Approximate values from a learned model for real and hypothetical materials (not simulated directly):

Formula & Symmetry & Method & θ$_D$ (from mean phonon frequency) [K] \\
\hline
Li$_4$Tb$_3$Mo$_3$I$_3$O$_{16}$ & Pm-3m & ML-DFT-r2SCAN & 640 \\
SrCa4Se5 & C2/m & ML-DFT-r2SCAN & 277 \\
Ba2NpMoO6 & C2/m & ML-r2SCAN+U & 516 \\
MnCr2Nb2S8 & Imm2 & ML-DFT-r2SCAN & 462 \\